ML estimates for known or invented materials (not first-principles results):

La4YHf2ScBi8 (P2/m, #10) was studied in ML-r2SCAN+rVV10, where its reflectance (450 nm) equals 44.0 %.
MgHfY (P4/nmm, #129) was studied in ML-DFT-r2SCAN, where its reflectance (450 nm) equals 56.8 %.
LaY2Au6 (P6/mmm, #191) was studied in ML-DFT-r2SCAN, where its reflectance (450 nm) equals 37.3 %.
Within ML-DFT-r2SCAN, ordered Y4Al0.6In0.4GaBi (Pm, #6) is found to have a reflectance (450 nm) of 42.7 %.
YIrAl6 (P4/mmm, #123) was studied in ML-DFT-r2SCAN, where its reflectance (450 nm) equals 54.0 %.
Within ML-DFT-r2SCAN, Y4Cr5Si3NiGe6 (Immm, #71) is found to have a reflectance (450 nm) of 46.9 %.
V4ZnGeC2 (P-6m2, #187) was studied in ML-DFT-r2SCAN, where its reflectance (450 nm) equals 47.5 %.
SrAg4Au4 (I4/mmm, #139) was studied in ML-DFT-r2SCAN, where its reflectance (450 nm) equals 60.6 %.
La2PdP3 (Imm2, #44) was studied in ML-DFT-r2SCAN, where its reflectance (450 nm) equals 40.2 %.
Within ML-DFT-r2SCAN, YMg2Pt4 (I4/mmm, #139) is found to have a reflectance (450 nm) of 57.0 %.
Within ML-DFT-r2SCAN, ScMg3Pt12 (P4/mmm, #123) is found to have a reflectance (450 nm) of 64.6 %.
La3VCo2Sn3 (P-62m, #189) was studied in ML-DFT-r2SCAN, where its reflectance (450 nm) equals 49.7 %.
MgPdPtGa (F-43m, #216) was studied in ML-DFT-r2SCAN, where its reflectance (450 nm) equals 37.0 %.
MgRuIn (P42/mmc) was studied in ML-DFT-r2SCAN, where its reflectance (450 nm) equals 33.0 %.
Within ML-DFT-r2SCAN, CaMgIn (I4/mmm, #139) is found to have a reflectance (450 nm) of 56.7 %.
Within ML-DFT-r2SCAN, Pd7Zn (I4/mmm, #139) is found to have a reflectance (450 nm) of 62.6 %.
Ba2PtIrC2 (Pmmm, #47) was studied in ML-DFT-r2SCAN, where its reflectance (450 nm) equals 35.1 %.
Co2C (Pmmn, #59) was studied in ML-DFT-r2SCAN, where its reflectance (450 nm) equals 51.0 %.
Within ML-DFT-r2SCAN, Ba2Ta7W7N15 (F-43m, #216) is found to have a reflectance (450 nm) of 44.8 %.
Tb2RuPdC (P4/mmm, #123) was studied in ML-DFT-r2SCAN, where its reflectance (450 nm) equals 42.3 %.
La2C2Bi (C2/c, #15) was studied in ML-DFT-r2SCAN, where its reflectance (450 nm) equals 35.2 %.
Within ML-DFT-r2SCAN, Th2TaBIrPt4 (R-3m, #166) is found to have a reflectance (450 nm) of 48.0 %.
Within ML-DFT-r2SCAN, Ni6P5Ru4Pt3Rh2 (Cmcm) is found to have a reflectance (450 nm) of 53.5 %.
Within ML-DFT-r2SCAN, IrPd2Sn (Fm-3m, #225) is found to have a reflectance (450 nm) of 51.2 %.